Machine-learning estimates, not calculations

P3121 IrGe4(10-11) on F-43m AlSb(100) / surrogate r2SCAN+rVV10 (remark: this method failed a lab check: work of separation) / work of separation: 1.31 J m⁻²
cubic GaSb (110)/trigonal SrZn2P2 (0001) / surrogate r2SCAN+rVV10 / work of separation: 0.45 J m⁻²
monoclinic Nb2Se (001)/tetragonal FePt (100) / surrogate r2SCAN+rVV10 / work of separation: 2.55 J m⁻²
monoclinic TaSe3 (10-1)/orthorhombic Cu2SnTe3 (010) / surrogate r2SCAN+rVV10 / work of separation: 0.21 J m⁻²
Pt (111)/Nb2C (0001) interface / surrogate r2SCAN+rVV10 (remark: this method has passed no lab check, and failed one on pairs that react) / work of separation: 5.98 J m⁻²
cubic BaSnO3 (110)/cubic GaAs (100) / surrogate r2SCAN+rVV10 / work of separation: 1.02 J m⁻²
cubic V3Ge (111)/tetragonal HfH2 (101) / surrogate r2SCAN+rVV10 / work of separation: 3.18 J m⁻²
hexagonal PtSb (10-10)/cubic LiZn (111) / surrogate r2SCAN+rVV10 / work of separation: 1.61 J m⁻²
Ce(111) on Sn-ended Ti2SnC(0001) (211 MAX structure) / surrogate r2SCAN+rVV10 (remark: this method has passed no lab check, and failed one on pairs that react) / work of separation: 2.82 J m⁻²
cubic Ag2O (110)/cubic AgCl (110) / surrogate r2SCAN+rVV10 / work of separation: 1.07 J m⁻²
Immm Nb3B4(001) on P42/nmc ZrO2(001) / surrogate r2SCAN+rVV10 (remark: this method failed a lab check: work of separation) / work of separation: 2.48 J m⁻²
orthorhombic Bi2S3 (100)/cubic RbCaF3 (110) / surrogate r2SCAN+rVV10 / work of separation: 0.37 J m⁻²